Approximate values from a learned model for real and hypothetical materials (not calculations)

cubic LaY₃Pd in No. 221 | ML-r2SCAN | unscreened Drude plasma energy 2.67 eV